Estimates for ideal, clean interfaces

* P-3m1 Zr5Te6(11-20) on Im-3m Nb(110): surrogate r²SCAN+rVV10 interfacial work of separation 2.7 J/m^2